crystal & space group & case & method & remark & result \\
\hline
tungsten(110)/1L tungsten diselenide contact & - & - & ML-r2SCAN+rVV10 with HSE06 band edges & this method failed a lab check & electron Schottky barrier 0.77 eV \\
Rb$_{2}$WOF$_{6}$ (001) & Cm, monoclinic & - & ML-r2SCAN & - & surface energy 0.13 J m⁻² \\
amorphous Al45Mg37Si18 oxide & - & - & an ML model of a learned potential & - & mass density ρ$_{m}$ 2.76 g cm⁻³ \\
TlBaBr$_{3}$ & P$\bar{4}$3n, cubic & - & ML-r2SCAN+rVV10 & - & enthalpy of formation -1.86 eV per atom \\
melt-quenched amorphous 79SnO$_{2}$–21HfO$_{2}$ (mol%) & - & - & ML-r2SCAN & a learned potential made the glass & low-frequency dielectric constant 15.4 \\
Na2La4Si9ON16 & Cm & - & ML-r2SCAN & - & r2SCAN electronic dielectric constant 4.86 \\
K28RbY3Si7O33 & P-1 & interstitial H & ML-r2SCAN with HSE06 band edges & further charges may be stable & (−/0) level relative to the valence band maximum 3.46 eV \\
interface of Ga$_{0.3125}$In$_{0.6875}$Sb with Al$_{0.25}$In$_{0.75}$As, (001) orientation, at the in-plane lattice constant of In$_{0.25}$Al$_{0.75}$Sb & - & - & ML-HSE06 with spin–orbit coupling & this method failed a lab check & CBO (second layer − the first layer) -0.39 eV \\
Ta3W on amorphous Al2O3 & - & - & ML-r2SCAN & a learned potential made the glass; this method failed a lab check & gate electrode EWF 3.89 eV \\
titanium ditelluride/1L MoSSe (Se side down) contact & - & - & ML-r2SCAN+rVV10 with HSE06 band edges & this method failed a lab check & electron Schottky barrier 1.32 eV \\
interface of In$_{0.8125}$Ga$_{0.1875}$As$_{0.875}$Sb$_{0.125}$ with Al$_{0.5625}$Ga$_{0.4375}$As$_{0.125}$Sb$_{0.875}$, (110) orientation, at the in-plane lattice constant of InAs & - & - & ML-HSE06 with spin–orbit coupling & this method failed a lab check & VBO (first layer − the second layer) -0.20 eV \\
LaMg$_{3}$InAs$_{4}$ & R3m, rhombohedral & - & ML-r2SCAN+rVV10 & - & bulk modulus B$_{0}$ 58 GPa \\